{"formula": "MgCaSrSbAs", "sg": "P2₁/c", "xc": "ML-r2SCAN+rVV10", "frequency of the highest phonon mode [cm^-1]": 302}
{"formula": "Ba₅B₄TeO₁₄", "sg": "P4/mnc", "xc": "ML-r2SCAN meta-GGA", "frequency of the highest phonon mode [cm^-1]": 1422}
{"formula": "Y2Te5O13", "sg": "P-1", "xc": "ML-r2SCAN+rVV10", "frequency of the highest phonon mode [cm^-1]": 828}
{"formula": "W₂NiMgS₈", "sg": "P1", "xc": "ML-r2SCAN+U", "frequency of the highest phonon mode [cm^-1]": 493}
{"formula": "CsAuS₂O₈", "sg": "P2₁/c", "xc": "ML-r2SCAN meta-GGA", "frequency of the highest phonon mode [cm^-1]": 1307}
{"formula": "BeIr2Se4", "sg": "Fd-3m", "xc": "ML-r2SCAN meta-GGA", "frequency of the highest phonon mode [cm^-1]": 455}
{"formula": "ScSb", "sg": "Fm3̄m", "xc": "ML-r2SCAN+rVV10", "frequency of the highest phonon mode [cm^-1]": 251}
{"formula": "ordered MnSn₁.₂Ge₀.₈O₃", "sg": "Pnma", "xc": "ML-r2SCAN meta-GGA", "frequency of the highest phonon mode [cm^-1]": 751}
{"formula": "TiLi₂Cl₄", "sg": "C2/m", "xc": "ML-r2SCAN+U", "frequency of the highest phonon mode [cm^-1]": 367}
{"formula": "Ag₃LuCl₆", "sg": "R3̄", "xc": "ML-r2SCAN+rVV10", "frequency of the highest phonon mode [cm^-1]": 291}
{"formula": "Ni₂₇Ti₄Ge₆S", "sg": "C222", "xc": "ML-r2SCAN meta-GGA", "frequency of the highest phonon mode [cm^-1]": 351}
{"formula": "Mo₂OS₃", "sg": "P3m1", "xc": "ML-r2SCAN+rVV10", "frequency of the highest phonon mode [cm^-1]": 606}
{"formula": "Ba₂TiSe₉P₂", "sg": "Pmm2", "xc": "ML-r2SCAN meta-GGA", "frequency of the highest phonon mode [cm^-1]": 488}
{"formula": "LaFeSbN", "sg": "P4/nmm", "xc": "ML-r2SCAN meta-GGA", "frequency of the highest phonon mode [cm^-1]": 564}
{"formula": "MnHg₂Rb₂I₈", "sg": "C2/m", "xc": "ML-r2SCAN+rVV10", "frequency of the highest phonon mode [cm^-1]": 179}
{"formula": "MgZnTe2", "sg": "I-42d", "xc": "ML-r2SCAN+rVV10", "frequency of the highest phonon mode [cm^-1]": 280}
{"formula": "CaZn2FeO4", "sg": "I-42m", "xc": "ML-r2SCAN meta-GGA", "frequency of the highest phonon mode [cm^-1]": 593}
{"formula": "WAlLa₂N₅", "sg": "Imm2", "xc": "ML-r2SCAN meta-GGA", "frequency of the highest phonon mode [cm^-1]": 948}
{"formula": "TaSr₃NF₈", "sg": "R3̄", "xc": "ML-r2SCAN meta-GGA", "frequency of the highest phonon mode [cm^-1]": 804}
{"formula": "HgAsPt", "sg": "R3m", "xc": "ML-r2SCAN+rVV10", "frequency of the highest phonon mode [cm^-1]": 256}
{"formula": "ordered CaHf₀.₇₅Ti₀.₂₅O₃", "sg": "P1̄", "xc": "ML-r2SCAN meta-GGA", "frequency of the highest phonon mode [cm^-1]": 810}
{"formula": "NbRaOF₅", "sg": "Pbcm", "xc": "ML-r2SCAN meta-GGA", "frequency of the highest phonon mode [cm^-1]": 932}
{"formula": "W₂Ir₁₂BiInMn₂", "sg": "Cc", "xc": "ML-r2SCAN+U", "frequency of the highest phonon mode [cm^-1]": 248}
{"formula": "Mo₃Y₂N₆", "sg": "Pbcn", "xc": "ML-r2SCAN meta-GGA", "frequency of the highest phonon mode [cm^-1]": 770}
{"formula": "CrAsSe", "sg": "P2₁3", "xc": "ML-r2SCAN meta-GGA", "frequency of the highest phonon mode [cm^-1]": 283}
{"formula": "AgRu₂Ge", "sg": "Fm3̄m", "xc": "ML-r2SCAN meta-GGA", "frequency of the highest phonon mode [cm^-1]": 241}
{"formula": "Rb₂P₂S₆", "sg": "Immm", "xc": "ML-r2SCAN+rVV10", "frequency of the highest phonon mode [cm^-1]": 698}
{"formula": "Mg6O5Po", "sg": "P1", "xc": "ML-r2SCAN meta-GGA", "frequency of the highest phonon mode [cm^-1]": 683}
{"formula": "Ca2SnWN4", "sg": "Pmn21", "xc": "ML-r2SCAN meta-GGA", "frequency of the highest phonon mode [cm^-1]": 912}
{"formula": "Rh₄FeCuO₈", "sg": "F4̄3m", "xc": "ML-r2SCAN meta-GGA", "frequency of the highest phonon mode [cm^-1]": 629}
{"formula": "PbAg₂SiS₄", "sg": "Pmn2₁", "xc": "ML-r2SCAN meta-GGA", "frequency of the highest phonon mode [cm^-1]": 542}
{"formula": "BiLa₃O₃", "sg": "C2/m", "xc": "ML-r2SCAN meta-GGA", "frequency of the highest phonon mode [cm^-1]": 506}